Machine-learning estimates, not calculations

Q: What does estimated HSE06 give for Sn on the Al site beside Cl at an O site in alpha-Al2O3 (remark: shallow levels aren't counted)?
A: The transition level above valence band (0/-2) is 7.75 eV.

Task: estimate the ML-estimated HSE06 result for Mg substituting for Ge paired with Se replacing a Si atom in zinc-blende SiGe (an ordered alloy).
Answer: stabilization energy of the pair in Mg_Ge(-2) + Se_Si(+1) → Mg_Ge–Se_Si(-1) 1.48 eV

Task: estimate the ML-predicted HSE06 result for a Zn_Hf substitution beside Be at a Hf site in Hf0.5Zr0.5O2 in hafnia's polar orthorhombic form, with Hf and Zr in alternate (001) planes (remark: shallow levels aren't counted).
Answer: -1/-2 level below the conduction band minimum 4.14 eV

Q: What does ML-estimated HSE06 give for the Co_C-N_i pair in diamond (remark: shallow levels aren't counted)?
A: The E(0/-1) − E_VBM is 3.79 eV.